Estimates, from a fitted model

For each compound: ML-estimated electron effective mass [m₀]; ML-estimated bulk modulus B [GPa]; ML-estimated energy gap [electron volts]; ML-estimated linear thermal expansion coefficient [10⁻⁶ K⁻¹]
aluminum gallium bismuth selenide (Al2.12Ga1.88Bi2Se9) is 0.398 31 1.51 12.2
InCl3 is 0.60 13 5.10 29.6
Cs6Al2GaSb5 is 0.57 16 1.09 27.5